Rough figures, taken from calculations and perturbed at random

| formula | symmetry | case | functional | remark | result |
|---|---|---|---|---|---|
| baddeleyite-type HfO2 | - | pair made of H at an interstitial site and a Ca substitutional on Hf | approximate HSE06 | the host may rearrange around Ca_Hf(0) | pairing energy for neutral defects (positive if bound) 4.31 eV |
| monoclinic ZrO2 | P21/c, No. 14 | pair made of a Cl substitutional on O and an Al substitutional on Zr | approximate HSE06 | - | pairing energy for Al(Zr)^{-} + Cl(O)^{0} → (Al(Zr)-Cl(O))^{-} (positive if bound) 1.75 eV |